Estimated by a model fitted to DFT

With ML-estimated r2SCAN+rVV10, we obtain for TaSi2(0001) [P6422] on top of ZnSe(111)B [F-43m] (remark: this method failed a lab check: work of separation) an ideal work of separation (W_sep) of 1.26 J/m².
With ML-estimated r2SCAN+rVV10, we obtain for NdMg2(110) [Fd-3m] on top of LaRh(010) [Cmcm] an ideal work of separation (W_sep) of 1.49 J/m².
With ML-estimated r2SCAN+rVV10, we obtain for SrNbO3(010) [Pnma] on top of TbMg(100) [Pm-3m] an ideal work of separation (W_sep) of 2.53 J/m².
With ML-estimated r2SCAN+rVV10, we obtain for Pb(111) on CaTiO3(100) (orthorhombic perovskite type) (remark: this method failed a lab check: a work of adhesion's change between two substrates) a separation work of 0.43 J/m².
Calculations on Fd-3m Ti2C(100) on C2/m CuAl(001) with ML-estimated r2SCAN+rVV10 yield an ideal work of separation (W_sep) of 2.96 J/m².
Calculations on ZrSi2(010) [Cmcm] on top of Ag3Sn(001) [Pmmn] with ML-estimated r2SCAN+rVV10 yield an ideal work of separation (W_sep) of 2.13 J/m².
With ML-estimated r2SCAN+rVV10, we obtain for SrCl2(111) [Fm-3m] on top of Te(10-10) [P3121] an ideal work of separation (W_sep) of 0.2 J/m².
With ML-estimated r2SCAN+rVV10, we obtain for Os(0001) [P63/mmc] on top of ThNi2(10-11) [P6/mmm] an ideal work of separation (W_sep) of 4.22 J/m².
Calculations on ThN(100) [Fm-3m] on top of Ge4As2Te7(0001) [R-3m] with ML-estimated r2SCAN+rVV10 (remark: this method failed a lab check: work of separation) yield an ideal work of separation (W_sep) of 1.56 J/m².
Calculations on ScB2(10-11) [P6/mmm] on top of LiZn(110) [Fd-3m] with ML-estimated r2SCAN+rVV10 yield an ideal work of separation (W_sep) of 2.27 J/m².
With ML-estimated r2SCAN+rVV10, we obtain for Pm-3m TiRu(100) on P4/nmm TaMoN(001) an ideal work of separation (W_sep) of 4.2 J/m².
Calculations on Pd2Si(11-21) [P-62m] on top of Co(100) [Fm-3m] with ML-estimated r2SCAN+rVV10 yield an ideal work of separation (W_sep) of 3.82 J/m².
With ML-estimated r2SCAN+rVV10, we obtain for Lu2SiO5(10-1) [C2/c] on top of CrGeTe3(0001) [R-3] an ideal work of separation (W_sep) of 0.34 J/m².
Calculations on TiSe2(0001) [P-3m1] on top of Ag3PO4(110) [P-43n] with ML-estimated r2SCAN+rVV10 (remark: this method failed a lab check: work of separation) yield an ideal work of separation (W_sep) of 0.63 J/m².
With ML-estimated r2SCAN+rVV10, we obtain for Fm-3m Cu(110) on Pmc21 ScAlN2(100) [wurtzite (11-20)] (remark: this method failed a lab check: work of separation) an ideal work of separation (W_sep) of 1.9 J/m².
With ML-estimated r2SCAN+rVV10, we obtain for Cu6Sn5(001) [C2/c] on top of Hf3Te2(001) [I4/mmm] an ideal work of separation (W_sep) of 0.62 J/m².
Calculations on AlTi4N3(0001) [P63/mmc] on top of YbIn(100) [Pm-3m] with ML-estimated r2SCAN+rVV10 yield an ideal work of separation (W_sep) of 3.37 J/m².
With ML-estimated r2SCAN+rVV10, we obtain for ScPd3(111) [Pm-3m] on top of Pb(111) [Fm-3m] an ideal work of separation (W_sep) of 2.19 J/m².
Calculations on Mg(0001) [P63/mmc] on top of LaRu2(110) [Fd-3m] with ML-estimated r2SCAN+rVV10 yield an ideal work of separation (W_sep) of 2.37 J/m².
With ML-estimated r2SCAN+rVV10, we obtain for Cu(111) on YB-ended YB2(11−21) (aluminium diboride structure) (remark: this method has passed no lab check, and failed one on pairs that react) a separation work of 2.92 J/m².
With ML-estimated r2SCAN+rVV10, we obtain for Cmcm HfGe2(010) on F-43m InAs(100) (remark: this method failed a lab check: work of separation) an ideal work of separation (W_sep) of 1.74 J/m².
Calculations on YNiBi(110) [F-43m] on top of Ag2GeO3(011) [P212121] with ML-estimated r2SCAN+rVV10 yield an ideal work of separation (W_sep) of 2.43 J/m².
Calculations on Cu(111) on TiSi2(111) (C49 structure) with ML-estimated r2SCAN+rVV10 (remark: this method has passed no lab check, and failed one on pairs that react) yield a separation work of 2.9 J/m².
Calculations on CrB(010) [Cmcm] on top of Y2Ge2O7(001) [P43212] with ML-estimated r2SCAN+rVV10 (remark: this method failed a lab check: work of separation) yield an ideal work of separation (W_sep) of 1.73 J/m².